Calculated results with some random noise added

compound & space group & system & theory & remark & result \\
\hline
silicon & - & complex of Bi replacing a Si atom and a Zn atom occupying a Si site & approximate HSE06 & - & stabilization energy of the pair in Bi_Si(+1) + Zn_Si(-2) → Bi_Si–Zn_Si(-1) 1.7 eV \\
4H-SiC & - & B_Si-V_C complex & approximate HSE06 & - & complex binding energy with E_F at mid-gap 2.29 eV \\
cubic diamond (C) & - & one O atom in place of a host C atom paired with the O_C substitutional defect at nearest-neighbour distance & approximate HSE06 & - & complex binding energy with E_F at mid-gap 4.69 eV \\
orthorhombic Si2N2O & - & complex of substitutional F on the O sublattice and P at a Si site & approximate HSE06 & the host may rearrange around F_O(0) & neutral binding energy 4.48 eV \\
wurtzite GaN & P63mc & F_i defect as a nearest neighbour of Mn at a site normally held by Ga & approximate HSE06 & Mn_Ga–F_i can rearrange into a lower defect; F_i can rearrange into a lower defect & binding energy (positive if they attract) (between neutral defects) 1.31 eV \\
β-Ga2O3 & - & 1NN complex of a single Ge atom replacing Ga with a vacant O site & approximate HSE06 & Ge_Ga–v_O(+3) has rearranged away from the named sites & binding energy when E_F lies at the host's own trapped hole's level -0.68 eV \\
m-HfO2 & - & Ba occupying one Hf site and the Y-on-Hf substitution on neighbouring sites & approximate HSE06 & Ba_Hf–Y_Hf(-1) has rearranged away from the named sites; the host may rearrange around Ba_Hf–Y_Hf(-1); the host may rearrange around Ba_Hf(0) & energy lowering upon pairing, Ba_Hf(0) + Y_Hf(-1) → Ba_Hf–Y_Hf(-1) -0.3 eV \\
monoclinic ZrO2 & P21/c & first-neighbour pair formed by the Ga_Zr substitutional defect and the Y_Zr substitutional defect & approximate HSE06 & - & equilibrium binding energy at the conduction band's bottom -0.09 eV \\
InGaZnO4 & P2/m & F on O's site next to Li on Zn's site, an ordered alloy & approximate HSE06 & - & binding energy (positive if they attract) (F_O(+1) + Li_Zn(-1) → F_O–Li_Zn(0)) 0.66 eV \\
zinc-blende AlAs & - & complex of a Be atom occupying an Al site and a missing As atom & approximate HSE06 & - & binding energy for Be_Al(-1) + v_As(+1) → Be_Al–v_As(0) 0.61 eV \\
low quartz (SiO2) & - & Hf on Si's site next to S on O's site & approximate HSE06 & - & neutral-state association energy -0.33 eV \\
cubic GaAs & - & complex of one As atom in place of a host Ga atom and one Be atom in place of a host Ga atom at nearest-neighbour separation & approximate HSE06 & - & binding energy of the -1 complex -0.43 eV \\
HfZrO4 & Pc & Ta occupying one Hf site adjacent to a single N atom replacing O, an ordered alloy & approximate HSE06 & the host may rearrange around N_O–Ta_Hf(+6); N_O–Ta_Hf(+6) may not be converged; the host may rearrange around N_O(+5); N_O(+5) may not be converged & association energy for N_O(+5) + Ta_Hf(+1) → N_O–Ta_Hf(+6) -0.01 eV \\
zircon (ZrSiO4) & - & complex of phosphorus in place of one silicon atom and yttrium in place of one zirconium atom & approximate HSE06 & - & binding energy (positive if they attract) (P_Si(-1) + Y_Zr(-1) → P_Si–Y_Zr(-2)) -0.18 eV \\
bixbyite In2O3 & - & single Hf atom replacing In with Hf substituting for In as its nearest neighbour & approximate HSE06 & - & binding energy with the Fermi level at the conduction band's bottom -0.3 eV \\
germanium & - & interstitial O beside a S atom occupying a Ge site & approximate HSE06 & - & binding energy (positive if they attract) (Fermi level at mid-gap) 0.51 eV \\
rock-salt MgO & - & first-neighbour pair formed by interstitial H and a single Na atom replacing Mg & approximate HSE06 & - & neutral-state association energy 6.06 eV \\
hexagonal La2O3 & - & extra H atom between lattice sites and Sr at a site normally held by La on neighbouring sites & approximate HSE06 & - & binding energy (positive if they attract) (Sr_La(-1) + H_i(+1) → Sr_La–H_i(0)) 0.23 eV \\
cubic Y2O3 & Ia-3 & Ca on the Y sublattice in the first coordination shell of a single F atom replacing O & approximate HSE06 & - & pair binding energy at total charge +1 0.54 eV \\
zinc-blende ZnSe & - & complex of nitrogen in place of one selenium atom and a vacancy on the selenium site & approximate HSE06 & - & binding energy of the -1 complex 0.01 eV \\
α-Al2O3 & - & complex of Ca at an Al site and F on the O site & approximate HSE06 & - & defect-pair binding energy for Ca_Al(-1) + F_O(-1) → Ca_Al–F_O(-2) 0.79 eV \\
zinc-blende InP & - & S on P's site next to a vacancy of In & approximate HSE06 & S_P–v_In can rearrange into a lower defect; v_In can rearrange into a lower defect & binding energy associated with S_P(+1) + v_In(-1) → S_P–v_In(0) 1.32 eV \\